Within ML-r2SCAN+rVV10 with HSE06 band edges, the Ti5Si3(0001) [P63/mcm]/Ba3V2O8(0001) [R-3m] contact (remark: this method failed a lab check) is found to have an electron Schottky barrier of 0.46 eV.